# Predictions of a model fitted to DFT for real and hypothetical materials (not calculations)

Crystal, Symmetry, Case, Method, Remark, (0/-1) CTL above the VBM [eV]
Mg₂SbN₃, Cmc2₁, C_N defect, ML-hybrid DFT (HSE06), further charges may be stable, 1.5
BaSr3F8, Pm-3m, Li on Sr's site, ML-hybrid DFT (HSE06), further charges may be stable, 1.3
C7H8MnO7, P3221, B on C's site, ML-DD-RSH-CAM, further charges may be stable, 3.2
Na₂PdSnSe₄, I4/mcm, V_Pd defect, ML-DD-RSH-CAM, further charges may be stable, 1.0
Sr₂GaSiP, P2₁/m, C_P defect, ML-hybrid DFT (HSE06), further charges may be stable, 0.2
Y₃CuGeS₇, P6₃, Mg_Y defect, ML-hybrid DFT (HSE06), further charges may be stable, 0.5
Cu₂CdSiS₄, Pmn2₁, Nd_Cd defect, ML-hybrid DFT (HSE06), further charges may be stable; 4f levels left out, 2.2
Sr₂MgC₆O₆N₆, R3̄, Cr_Mg defect, ML-hybrid DFT (HSE06), further charges may be stable, 5.6